All results below come from a machine-learned surrogate that estimates what the named method would give; none is a calculation or measurement. Some random noise has been added.

The surrogate hybrid DFT (HSE06) data give the binding energy (> 0 is attractive) for neutral defects for a Re substitutional on Sn paired with a Zr substitutional on Sn in rutile SnO2 (P4_2/mnm, tetragonal) as 0.40 eV.
The sequential binding energy (energy with which the preformed neutral cluster holds one further neutral interstitial) for the Cr interstitial trapped by the vacancy-centred InV cluster in elemental silicon (Si), according to surrogate hybrid DFT (HSE06), is 2.3 eV.
The short answer is that the surrogate hybrid DFT (HSE06) binding energy (positive = bound) for neutral defects for a defect pair of a Ti interstitial defect and a H interstitial defect (Ti<sub>i</sub>–H<sub>i</sub>) in ZB indium phosphide is 1.8 eV.
Using surrogate hybrid DFT (HSE06), we find that the association energy (positive if bound) for neutral defects for the La-La pair (La_Ga–La_Ga) in zinc-blende gallium antimonide (F-43m, cubic) is 1.5 eV.
We consider a single Sb atom replacing Si located at the Si(110)/Pt2Si (ThH2 type) boundary (remark: an idealized interface), for which the surrogate DFT (r2SCAN) minimum segregation energy (interface minus semiconductor interior, at the most favourable site) is about -1.2 eV.
The entry for a single C atom replacing Si at the boundary between SiGe(110) and a film of Pt (remark: an idealized interface) records the surrogate DFT (r2SCAN) best-site segregation energy (interface minus semiconductor interior) as -0.4 eV.
Property: interfacial segregation energy (energy at the preferred interface site, taking the semiconductor interior as zero); system: an interstitial B atom at the plane of contact between TiSe and Si(100) (remark: an idealized interface); surrogate DFT (r2SCAN) value: -2.5 eV.
The table lists the surrogate DFT (r2SCAN) interfacial segregation energy for interstitial Co at the buried interface of Nb3Ir-covered Si(111) (remark: an idealized interface) as -1.9 eV.
In the case of an Au substitutional on Si adjacent to a Ru substitutional on Ge (Au_Si–Ru_Ge) in zincblende SiGe (an ordered alloy), the binding energy (positive if they attract) (between neutral defects) from surrogate hybrid DFT (HSE06) is 0.6 eV.
The surrogate hybrid DFT (HSE06) prediction for the E_b (neutral defects, positive if bound) of the Nb_Si–Pt_Si pair in diamond cubic silicon (Fd-3m) is 2.0 eV.
In the surrogate DFT (r2SCAN) description of Tl(0001)/β-gallia-structured Ga2O3(100) with 5.7 atoms/nm² of B between film and substrate (remark: not checked against measurements), the interfacial work of separation is about 0.1 J/m^2.
Surrogate DFT (r2SCAN) puts the relaxed work of separation (cost per unit area of detaching the film, with the impurity on the more favourable face) for Cd(0001) in contact with CaO(110) across an interface containing Si at a coverage of 0.93 ML (remark: not checked against measurements) at 1.00 J/m^2.
